# A fitted model's guesses for materials that may not exist (not calculations)

We ran ML-r²SCAN with HSE06 band edges on TiPt3/In2AsP(001) (remark: this method failed a lab check) and found that its n-type barrier height is 0.05 eV.